Estimates, from a fitted model

For each compound: ML-estimated elastic constant C12 [gigapascals]; ML-estimated Debye temperature [kelvins]
Pt0.9In0.1 | 200 230
Al0.8Fe0.8Co5.52W0.88 | 160 450
Ba2YbBr7 | 12 150
SeO | 13 190
YbP0.5Ta0.5O4 | 45 440
Mn0.0704Al0.8Co6.32W0.8096 | 170 450
Ce33Ni13B18C34 | 73 350
RbAs3F10 | 11 200
SrMnWO6 | 100 380
VB12 | 120 1100
ZrMnO3 | 130 520
Sm0.03Ho0.97 | 27 190
ScO | 76 670
Cd17Ca2 | 33 210
S0.98O0.02 | 5.7 180
Cu0.98Au0.02 | 120 340
EuAgRhClO3 | 67 250
Mg3Ga2Sn3O12 | 110 520
Ba0.6Sr0.4Ir2P2 | 110 270
Na2AgBiBr6 | 18 130
YbZr6B3Ir18 | 180 330
Lu2ZnAs2O9 | 80 390
CdB2Br8 | 8 120
Mg3Al2Sn3S12 | 36 320